Surrogate-model predictions for materials that may not exist (not simulated directly):

[ML-r2SCAN+rVV10] melt-quenched amorphous Ta₁₃.₇Si₁₀.₆Hf₆.₈O₆₈.₉ (remark: a learned potential made the glass): E_form = -3.1 eV per atom
[ML-r2SCAN+rVV10] melt-quenched amorphous Ta₁₈P₁₀.₆O₇₁.₄ (remark: a learned potential made the glass): E_form = -2.8 eV per atom
[ML-r2SCAN+rVV10] amorphous Sb73Ca27 oxynitride with 39% N (remark: a learned potential made the glass): E_form = -1.4 eV per atom
[ML-r2SCAN+rVV10] amorphous As44Ge4Se52 (remark: a learned potential made the glass): E_form = 0.0 eV per atom
[ML-r2SCAN+rVV10] amorphous Y39Ge38Te23 (remark: a learned potential made the glass): E_form = -0.8 eV per atom
[ML-r2SCAN+rVV10] amorphous P81B11Y8 oxynitride with 85% N (remark: a learned potential made the glass): E_form = -1.1 eV per atom
[ML-r2SCAN+rVV10] melt-quenched amorphous Al₂₀.₆Ti₁₆.₂O₆₃.₂ (remark: a learned potential made the glass): E_form = -3.3 eV per atom
[ML-r2SCAN+rVV10] melt-quenched amorphous Si₂₆.₇Al₈Zr₅.₂O₂₉.₅N₃₀.₇ (remark: a learned potential made the glass): E_form = -2.1 eV per atom
[ML-r2SCAN+rVV10] amorphous La57Pb19Mo17Si7 oxide (remark: a learned potential made the glass): E_form = -3.0 eV per atom
[ML-r2SCAN+rVV10] melt-quenched amorphous Zn₃₁.₅Ga₁₄.₈O₅₃.₇ (remark: a learned potential made the glass): E_form = -1.7 eV per atom
[ML-r2SCAN+rVV10] amorphous Si46La43Al11 oxide (remark: a learned potential made the glass): E_form = -3.4 eV per atom
[ML-r2SCAN+rVV10] amorphous Ca55Si45 oxynitride with 31% N (remark: a learned potential made the glass): E_form = -2.6 eV per atom
[ML-r2SCAN meta-GGA] melt-quenched amorphous scandium-silicon-boron (21 at.% Sc, 67 at.% Si and 12 at.% B) (remark: a learned potential made the glass): E_form = -0.1 eV per atom
[ML-r2SCAN+rVV10] amorphous Co83Sr17 oxide (remark: a learned potential made the glass): E_form = -1.8 eV per atom
[ML-r2SCAN+rVV10] melt-quenched amorphous niobium-tellurium-selenium (66 at.% Nb, 23 at.% Te and 11 at.% Se) (remark: a learned potential made the glass): E_form = -0.2 eV per atom
[ML-r2SCAN+rVV10] melt-quenched amorphous indium-germanium-tellurium-selenium (29 at.% In, 7 at.% Ge, 12 at.% Te and 52 at.% Se) (remark: a learned potential made the glass): E_form = -0.4 eV per atom
[ML-r2SCAN+rVV10] melt-quenched amorphous Ge₂₂.₂Hf₁₄.₈O₄₀.₉N₂₂ (remark: a learned potential made the glass): E_form = -1.9 eV per atom
[ML-r2SCAN+rVV10] melt-quenched amorphous Y₂₂.₈La₁₇.₂O₆₀ (remark: a learned potential made the glass): E_form = -3.7 eV per atom
[ML-r2SCAN+rVV10] melt-quenched amorphous germanium-silicon-antimony-tellurium (20 at.% Ge, 10 at.% Si, 27 at.% Sb and 43 at.% Te) (remark: a learned potential made the glass): E_form = 0.1 eV per atom
[ML-r2SCAN meta-GGA] amorphous iron-molybdenum-boron (77 at.% Fe, 11 at.% Mo and 12 at.% B) (remark: a learned potential made the glass): E_form = 0.1 eV per atom
[ML-r2SCAN+rVV10] amorphous Zn29Si28Ga23W20 oxide (remark: a learned potential made the glass): E_form = -2.2 eV per atom
[ML-r2SCAN+rVV10] amorphous Sb49As8S23Se20 (remark: a learned potential made the glass): E_form = -0.1 eV per atom
[ML-r2SCAN+rVV10] melt-quenched amorphous B₂₆In₁₁.₆Al₂.₄O₆₀ (remark: a learned potential made the glass): E_form = -2.4 eV per atom
[ML-r2SCAN+rVV10] melt-quenched amorphous Si₂₂.₄P₆.₆Al₃.₉O₆₇.₁ (remark: a learned potential made the glass): E_form = -2.8 eV per atom
[ML-r2SCAN+rVV10] melt-quenched amorphous germanium-phosphorus-selenium (7 at.% Ge, 12 at.% P and 81 at.% Se) (remark: a learned potential made the glass): E_form = 0.0 eV per atom
[ML-r2SCAN+rVV10] amorphous Bi69Si31 oxynitride with 44% N (remark: a learned potential made the glass): E_form = -1.3 eV per atom
[ML-r2SCAN+rVV10] melt-quenched amorphous BN:H (56 at.% B, 21 at.% N and 23 at.% H, 2.415 g/cm3) (remark: a learned potential made the glass): E_form = -0.3 eV per atom
[ML-r2SCAN+rVV10] amorphous Si51Al41Sr8 oxide (remark: a learned potential made the glass): E_form = -3.1 eV per atom
[ML-r2SCAN+rVV10] melt-quenched amorphous P₁₉.₁Ta₄.₄Nb₃.₂Al₂.₆O₇₀.₇ (remark: a learned potential made the glass): E_form = -2.6 eV per atom
[ML-r2SCAN+rVV10] amorphous P80Ti12Ta8 oxide (remark: a learned potential made the glass): E_form = -2.4 eV per atom
[ML-r2SCAN+rVV10] melt-quenched amorphous silicon-carbon-oxygen-hydrogen (72 at.% Si, 11 at.% C, 5 at.% O and 12 at.% H, 2.249 g/cm3) (remark: a learned potential made the glass): E_form = 0.0 eV per atom
[ML-r2SCAN+rVV10] amorphous H52Si32C16 at 2.255 g/cm³ (remark: a learned potential made the glass): E_form = 0.1 eV per atom